Machine-learning estimates, not calculations

ML-r2SCAN+rVV10 predicts that TaAs(103) [I4₁md] on Mg₃Sb₂(0001) [P3̄m1] (remark: this method failed a lab check: work of separation) has a work of separation of 1.13 J/m².
ML-r2SCAN+rVV10 predicts that Fm-3m ThSe(100) on P63/mmc WB2(10-12) has a work of separation of 2.49 J/m².
ML-r2SCAN+rVV10 gives ScNi₂(110) [Fd3̄m] on Ir(111) [Fm3̄m] a work of separation of 4.93 J/m².
ML-r2SCAN+rVV10 predicts that In(001) [I4/mmm] on BiVO₄(010) [C2/c] (remark: this method failed a lab check: work of separation) has a work of separation of 0.66 J/m².
ML-r2SCAN+rVV10 gives Ti₅Al₂C₃(0001) [R3̄m] on Au(110) [Fm3̄m] a work of separation of 3.98 J/m².
ML-r2SCAN+rVV10 predicts that I-42d CuInSe2(103) on Pmmm KAuO2(001) has a work of separation of 0.36 J/m².
ML-r2SCAN+rVV10 predicts that Pm-3m TmAu(100) on R-3m Pt3Te4(0001) has a work of separation of 2.28 J/m².
ML-r2SCAN+rVV10 predicts that P6/mmm ScB2(10-11) on C2/m TaSb2(10-1) has a work of separation of 1.62 J/m².